Surrogate-model predictions

formula  method  remark  result
Pd13Te3(100)/ScAs(100) stack  estimated r2SCAN+rVV10  -  work of separation per unit area 2.2 J m⁻²
TiSe2(0001)/monoclinic MoO2(010) stack  estimated r2SCAN+rVV10  -  work of separation per unit area 0.3 J m⁻²
FeSe2(010)/Bi2MgO6(110) stack  estimated r2SCAN+rVV10  -  work of separation per unit area 1.3 J m⁻²
rhombohedral MoS2(0001)/InGaP2(100) [zincblende (110)] stack  estimated r2SCAN+rVV10  -  work of separation per unit area 0.3 J m⁻²
ZrN(100)/Y2Ti2O7(100) stack  estimated r2SCAN+rVV10  this method failed a lab check: work of separation  work of separation per unit area 1.6 J m⁻²
Pm-3m KMgH3(110) on Fd-3m ZnAl2O4(110)  estimated r2SCAN+rVV10  -  work of separation per unit area 2.2 J m⁻²
Pm-3m PrMg(110) on P-3m1 HfTe2(0001)  estimated r2SCAN+rVV10  -  work of separation per unit area 1.3 J m⁻²
Pb(111) on Al2SiO5(001) (andalusite structure)  estimated r2SCAN+rVV10  this method failed a lab check: a work of adhesion's change between two substrates  interface separation energy 0.4 J m⁻²